Machine-learning estimates, not calculations

Within estimated HSE06, one W atom in place of a host Zr atom with an empty O lattice site as its nearest neighbour in HfZrO4 (Pc) (an ordered alloy) is found to have an association energy for W_Zr(-1) + v_O(0) → W_Zr–v_O(-1) of 1.04 eV.

Within ML-HSE06, a complex of substitutional Nb on the Hf site and Te occupying one O site at nearest-neighbour separation in monoclinic HfO2 (P21/c) is found to have a binding energy associated with Nb_Hf(-1) + Te_O(0) → Nb_Hf–Te_O(-1) of 0.83 eV.

A single Cr interstitial as a nearest neighbour of the Ga_Si substitutional defect in 4H-SiC was studied in surrogate HSE06, where its complex binding energy, Ga_Si(-1) + Cr_i(+2) → Ga_Si–Cr_i(+1) equals 1.41 eV.

Within surrogate HSE06, a Be_i interstitial beside a vacancy on the zinc site in crystalline InGaZnO4, with Ga and Zn ordered in rows is found to have a charge-conserving binding energy for v_Zn(-2) + Be_i(+2) → v_Zn–Be_i(0) of 3.43 eV.

Within estimated HSE06, one Al atom in place of a host Ga atom paired with Y at a site normally held by Ga at nearest-neighbour distance in wurtzite GaN (P63mc) is found to have a binding energy (positive if they attract) (Al_Ga(0) + Y_Ga(0) → Al_Ga–Y_Ga(0)) of 0.03 eV.

Within ML-predicted HSE06, one Zn atom in place of a host Si atom adjacent to a vacancy left by a missing O atom in α-quartz SiO2 (P3221) is found to have a binding energy with pair and constituents neutral of 5.59 eV.

A complex of a single Mg atom replacing Ga and a single Na interstitial at nearest-neighbour separation in zinc-blende GaP (F-43m) was studied in ML-estimated HSE06, where its binding energy of the pair in charge state 0 equals 0.48 eV.

Within ML-estimated HSE06, As on O's site next to Ta on La's site in hexagonal La2O3 is found to have a binding energy (Fermi level at the conduction band's bottom) of 0.94 eV.